{"compound": "rhombohedral Zn3Ga2O6", "space_group": "#160", "method": "ML-r2SCAN", "hole effective mass mp* [m_0]": 2.62}
{"compound": "LaGaO3/NaNbO3 on LaAlO3(001)", "method": "an ML model of a dielectric-dependent hybrid + SOC", "remark": "this method failed a lab check", "conduction band step from LaGaO3 to NaNbO3 [eV]": -2.35}
{"compound": "cubic CuI(110)/cubic SrTiO3(100), lattice match 4", "method": "ML-r2SCAN+rVV10", "remark": "this method failed a lab check", "ideal work of separation (W_sep) [J/m2]": 0.34}
{"compound": "Ir7Ni16", "space_group": "I-42m", "method": "ML-r2SCAN", "room-temperature resistivity [μΩ·cm]": 37.6}
{"compound": "orthorhombic Ta4Co9Sn2C5", "space_group": "#47", "method": "ML-r2SCAN", "plasma frequency [eV]": 2.21}
{"compound": "AlSb/InP on InP(001)", "method": "ML-HSE06 + SOC", "remark": "this method failed a lab check", "conduction band step from AlSb to InP [eV]": -0.57}
{"compound": "tetragonal Rb2HgO2(001) on orthorhombic GeSe(100)", "method": "ML-r2SCAN+rVV10 with HSE06 band edges", "valence band step from GeSe to Rb2HgO2 [eV]": 0.43}
{"compound": "tetragonal VNi3(112)/orthorhombic PtGe2(110)", "method": "ML-r2SCAN+rVV10", "remark": "this method failed a lab check", "ideal work of separation (W_sep) [J/m2]": 2.92}
{"compound": "orthorhombic Sr2AgYS4", "space_group": "#42", "system": "yttrium-on-strontium antisite defect (YSr)", "method": "ML-HSE06", "remark": "further charges may be stable", "charge-state transition level (+/0) referenced to the VBM [eV]": 2.44}
{"compound": "tetragonal PbCu15CaGa8Al7Te32", "space_group": "#81", "system": "(110) surface plane", "method": "ML-r2SCAN", "surface energy [J/m2]": 0.35}
{"compound": "tetragonal CaHgTi2O6", "space_group": "#94", "method": "ML-r2SCAN", "me* [m_0]": 0.94}
{"compound": "rhombohedral SrGa2O4", "space_group": "#166", "method": "ML-HSE06", "E_form [eV per atom]": -2.19}
{"compound": "In3AlSb2As2", "space_group": "C2", "method": "ML-r2SCAN+rVV10", "shear modulus μ [GPa]": 28.0}
{"compound": "hexagonal SrNb6Sn6", "space_group": "#191", "method": "ML-r2SCAN", "shear modulus μ [GPa]": 73}
{"compound": "rhombohedral Bi", "space_group": "#166", "system": "dilute Nb solute", "method": "ML-r2SCAN+rVV10", "E_sol relative to the pure solute element [eV]": 2.59}
{"compound": "orthorhombic La5Ga2Bi2", "space_group": "#64", "method": "ML-r2SCAN", "E_form [eV per atom]": -0.92}
{"compound": "bcc Mo(110)/cubic LaB6(111)", "method": "ML-r2SCAN+rVV10", "remark": "this method failed a lab check", "ideal work of separation (W_sep) [J/m2]": 3.39}
{"compound": "orthorhombic Cu3S", "space_group": "#63", "system": "(112) surface plane", "method": "an ML model of the study of adsorption in HSE06+D4 (starting from r2SCAN's structures)", "O adsorption energy (HSE06+D4) [eV]": 1.67}
{"compound": "triclinic ErB4H18N3", "space_group": "#2", "system": "(001) surface plane", "method": "ML-r2SCAN+rVV10", "remark": "4f levels left out", "IP [eV]": 6.70}
{"compound": "monoclinic Ca2Ti3O8", "space_group": "#12", "system": "hydrogen in an interstitial position (H_i), optimal growth conditions for forming the defect", "method": "ML-r2SCAN with HSE06 band edges", "remark": "further charges may be stable", "midgap formation energy [eV]": -0.17}
{"compound": "tetragonal Be6CuAg2B3Se12", "space_group": "#121", "system": "lithium-on-copper substitution (LiCu), optimal growth conditions for forming the defect", "method": "ML-r2SCAN with HSE06 band edges", "remark": "further charges may be stable", "midgap formation energy [eV]": -0.02}
{"compound": "orthorhombic Li10TaAsSe8I4", "space_group": "#44", "system": "(110) surface plane", "method": "ML-r2SCAN", "surface energy [J/m2]": 0.19}
{"compound": "monoclinic Cu3SnF8", "space_group": "#9", "system": "fluorine-on-tin antisite defect (FSn), optimal growth conditions for forming the defect", "method": "ML-r2SCAN with HSE06 band edges", "remark": "further charges may be stable", "midgap formation energy [eV]": 1.35}
{"compound": "interface of PbTiO3 with CaTiO3 on a (001) BiScO3 substrate", "method": "an ML model of a dielectric-dependent hybrid + SOC", "remark": "this method failed a lab check", "conduction band step from PbTiO3 to CaTiO3 [eV]": 0.28}